Estimates, from a fitted model

ML-estimated formation enthalpy [eV/at.]
HgTb2H7 = -0.45
Si0.2Ge0.8O2 = -2.20
PPb = -0.08
TbClS = -2.48
TeSO5 = -1.28
Nb0.279Mo0.732Rh0.2Co1.789 [Fd-3m] = -0.11
FeO4 = -0.49
CdGeS3 = -0.61
NaAlS6Si2 = -1.10
Fe0.81Co0.19Sb2S4 = -0.37
H4I4NSc = -0.81
La1.4Dy0.6Se3 = -2.21
AgKS = -0.79
Ba0.14Ca0.86RuO3 [Pnma] = -2.09
RhPtO2 = -0.68
GaNaF4 = -3.01
Ge0.2Sn0.8C = 0.43
CdHf = -0.13
Ir3Ge = -0.18
CBrO = -0.46
Co2Eu3Br13 = -1.48
NbFeZn2O6 = -2.16
ScCe = -0.09
NaFeH2CO5 = -1.54